Predictions of a model fitted to DFT for real and hypothetical materials (not calculations).

Crystal, Symmetry, Method, Remark, Result
Sc5Al, C222, ML-r2SCAN meta-GGA, -, formation energy per atom -0.1 eV/atom
Fm-3m Pd(111) on Pnna BiTaO4(010), -, ML-r2SCAN+rVV10 with HSE06 band edges, this method failed a lab check, electron barrier height 2.4 eV